| Crystal | Symmetry | Functional | Interband contribution to ε_2 at 1.25 eV |
|---|---|---|---|
| YIrSi | Cmcm | ML-r²SCAN | 19.3 |